Estimates, from a fitted model

# ML-estimated hardness [HV]
Nb0.78V0.22C = 3199
Mg5SeS4 = 239
YbGa2AsO4 = 806
GdRh3 = 275
TeI2O8 = 370
HfNbTaTiVSi5 = 1060
Ba0.04Sr0.96Se = 161
EuLaAgS3 [Pnma] = 182
Ru3GaC = 878
YCoB4 = 2105
Rb2Sn3 [I4/mmm] = 124
Co3Ge0.95Si0.05 = 600
Yb6Ti23 [Fm-3m, #225] = 214
Ba3Sc2Si6O18 = 797
Tl0.05Cu0.95AgS = 60
Ti2BS = 1085
YFeGa4 = 495
Mn0.02Co0.98Ge = 690
Sc5Au3 = 407
TeS3 = 93
Pt2.8Rh1.2 = 85
ErCr2Ge2 = 448
Pt0.86Au0.14 [Fm-3m, #225] = 126
V5GeB2 = 1785